Surrogate-model predictions

P-6m2 LiPd(10-10) on P4/mmm MnAl(001) | ML-estimated r2SCAN+rVV10 | work of separation 3.69 J m-2